# Machine-learning estimates for real and hypothetical materials

Pd2AuAs (space group Cmcm) was studied in ML-r2SCAN, where its plasma frequency ω_p equals 4.5 eV.
a trigonal tantalum hemicarbide (10-10) contact on trigonal Mg3Nb6O11 (11-20) was studied in ML-r²SCAN+rVV10 with HSE06 band edges (remark: this method failed a lab check), where its Schottky barrier Φ_n equals 0.5 eV.
Within ML-r²SCAN+rVV10, orthorhombic K4AgBr6 (space group No. 63) (remark: without LO-TO splitting) is found to have a top zone-centre optical mode of 197 cm-1.
Within ML-r2SCAN, As12In43Te45 glass (remark: a learned potential made the glass) is found to have a static dielectric constant of 23.
Within ML-r2SCAN, the Ir impurity in Ru at T = 450 K is found to have a ΔG_seg (bulk → GB) of -0.2 eV.
Within ML-r²SCAN+rVV10, triclinic Hf5Nb2Cd3O6 (space group No. 2) is found to have an estimated energy band gap of 0.0 eV.
Within ML-HSE06, trigonal Sr3Ag2Zn2Bi4 (space group No. 164) is found to have an estimated energy band gap of 0.0 eV.
a gallium nitride channel with a Pr0.9Sr0.1O1.45 dielectric was studied in ML-r²SCAN with hybrid band edges (remark: a learned potential made the glass; this method failed a lab check; 4f levels left out), where its ΔE_c (Pr0.9Sr0.1O1.45 relative to GaN) equals 1.4 eV.